Neither calculated nor measured, every value below is a machine-learned model's estimate of what the named method would find. Some random noise has been added.

For an interstitial vanadium atom and the Pt-on-Si substitution on neighbouring sites in SiGe, ordered as zinc blende (the real alloy is random), the surrogate HSE06 binding energy (drop in energy from two distant neutral defects to one neutral pair) is 1.8 eV.
Surrogate HSE06 interstitial-to-cluster binding energy for Ge containing a single Li interstitial attached to the Mg3V cluster (remark: all defects neutral): about 1.4 eV.
For the defect in Si (Fd-3m) made by adding interstitial Ag to a dopant-vacancy complex of composition Sn4V (remark: all defects neutral), the interstitial-to-cluster binding energy at the surrogate HSE06 level of theory is about 1.4 eV.
The surrogate HSE06 functional places the interstitial-to-cluster binding energy for one Ti atom in an interstitial position bound to a vacant site bordered by two As in substitutional positions in silicon (remark: all defects neutral) at 2.51 eV.
Within the surrogate HSE06 approximation, the neutral-pair binding energy for a single N atom replacing Ge directly beside the O_i defect in SiGe, ordered as zinc blende (the real alloy is random) takes the value 1.9 eV.
In surrogate HSE06, the neutral complex binding energy associated with the Zn-on-Ge substitution directly beside one Re atom in place of a host Si atom in SiGe is about 0.56 eV.
The value we adopt for the surrogate HSE06 interstitial trapping energy of the Pt_i defect held at a vacancy whose nearest neighbours include two Zn in germanium (remark: all defects neutral) is about 3.0 eV.
In this work, the interstitial trapping energy (energy before capture minus energy after, neutral charge states throughout) for interstitial N bound to a vacancy decorated with three P on adjacent substitutional sites in Ge (Fd-3m) at the surrogate HSE06 level is about 2.3 eV.
Method: surrogate HSE06; property: binding energy; structure: the nearest-neighbour configuration of Sr substituting for Ge and the Zn interstitial in germanium (remark: all defects neutral); value: 2.8 eV.
Note that the surrogate HSE06 binding energy of the added interstitial for Si containing a single Sc interstitial attached to a vacant site bordered by three Mg in substitutional positions (remark: all defects neutral) is about 2.56 eV.
The surrogate HSE06 complex binding energy (sum of the two neutral formation energies minus that of the neutral pair) for Mg occupying one Ge site in the first coordination shell of one vanadium atom in place of a host Ge atom in SiGe, ordered as zinc blende (the real alloy is random) is 1.7 eV.
Surrogate HSE06 | Ti at a site normally held by Si with Na substituting for Si as its nearest neighbour in silicon | binding energy (separated minus paired, all defects neutral) | 2.5 eV
The binding energy (energy released when two neutral defects form a neutral pair) for an extra Ag atom between lattice sites with substitutional H on the Si site as its nearest neighbour in SiGe (F-43m), according to surrogate HSE06, is about 2.72 eV.
Based on surrogate HSE06, the binding energy for the Au_Ge substitutional defect and substitutional H on the Ge site on neighbouring sites in SiGe, ordered as zinc blende (the real alloy is random) (remark: all defects neutral) is estimated at about 0.9 eV.
With exchange and correlation described by surrogate HSE06, the association energy (energy released on pairing, with all species neutral) for a pair of adjacent defects in silicon comprising the Y_Si substitutional defect and Sr at a site normally held by Si is 2.6 eV.
System: Co on the Ge sublattice in the first coordination shell of Pd at a site normally held by Si in SiGe (F-43m) (remark: all defects neutral); functional: surrogate HSE06; defect-pair binding energy: about 0.6 eV.
The surrogate HSE06 incremental binding energy (separate cluster and interstitial minus the combined complex, all neutral) for Si containing Cu at an interstitial site attached to a monovacancy with two Se substituted in its first shell is 2.8 eV.
